This document contains no calculations or measurements, only machine-learned estimates of what each named method would give. Some random noise has been added.

According to ML-predicted r2SCAN, the relaxed separation work for the CuAu(101)/SiC(11-20) (4H structure) junction incorporating a sheet density of 6.5e14 C atoms per cm² (remark: not checked against measurements) equals about 1.48 J/m².
When substitutional Sn at the interface of Si(111) with an overlayer of Sb (remark: an idealized interface) is treated with ML-predicted r2SCAN, the interface segregation energy (referenced to the dopant inside the semiconductor, negative if the best interface site attracts it) is -0.83 eV.
For reference, the ML-predicted HSE06 stepwise interstitial binding energy for the complex formed when interstitial Mo joins a cluster of one Zn substituted next to a vacancy in Ge (remark: all defects neutral) is 2.6 eV.
Entry for the F interstitial at the interface that SiGe(001) forms with Ti2Pd3 (relaxed from COD 1522188) (remark: an idealized interface): ML-predicted r2SCAN segregation energy per atom (most stable interface position minus a position inside the semiconductor) = -1.26 eV.
The ML-predicted HSE06 neutral complex binding energy for GaSb (F-43m) containing substitutional O on the Sb site and an extra Ti atom between lattice sites as nearest neighbours is 2.42 eV.
